Estimates for ideal, clean interfaces

ML-estimated r2SCAN+rVV10 gives tetragonal MoO₂ (100) on orthorhombic YSi (111) a work of interfacial separation of 2.1 J m-2.

ML-estimated r2SCAN+rVV10 predicts that Fd-3m ZnAl2O4(110) on F-43m BAs(110) has a work of interfacial separation of 1.7 J m-2.

ML-estimated r2SCAN+rVV10 predicts that Cmcm BaPdS2(010) on R-3m B(10-11) has a work of interfacial separation of 1.3 J m-2.

ML-estimated r2SCAN+rVV10 gives orthorhombic Pt₂Ge₃ (001) on orthorhombic Ag₂BaSnS₄ (010) (remark: this method failed a lab check: work of separation) a work of interfacial separation of 1 J m-2.

ML-estimated r2SCAN+rVV10 gives MAX-phase Ti₂AlN (0001) on B₂₇-TiB (101) a work of interfacial separation of 4.7 J m-2.

ML-estimated r2SCAN+rVV10 predicts that hexagonal CuS (0001) on hexagonal Li₃P (0001) (remark: this method failed a lab check: work of separation) has a work of interfacial separation of 1.3 J m-2.

ML-estimated r2SCAN+rVV10 gives rutile RuO₂ (100) on D8m V₅Si₃ (100) a work of interfacial separation of 5.2 J m-2.

ML-estimated r2SCAN+rVV10 predicts that the Ni (111)/MgSiN₂ (100) (β-NaFeO2 structure) interface (remark: this method failed its lab check) has a work of separation (WoS) of 2.4 J m-2.

ML-estimated r2SCAN+rVV10 gives cubic Ir (111) on CsCl-type TbZn (111) a work of interfacial separation of 4.3 J m-2.

ML-estimated r2SCAN+rVV10 gives orthorhombic Sr₂Ta₂O₇ (010) on cubic La₂O₃ (110) a work of interfacial separation of 1.6 J m-2.

ML-estimated r2SCAN+rVV10 predicts that P-3c1 Mg4Nb2O9(0001) on P-3m1 Ag2BaS2(0001) has a work of interfacial separation of 0.9 J m-2.

ML-estimated r2SCAN+rVV10 gives tetragonal NbPd₃ (112) on CsCl-type ThTe (111) a work of interfacial separation of 2.9 J m-2.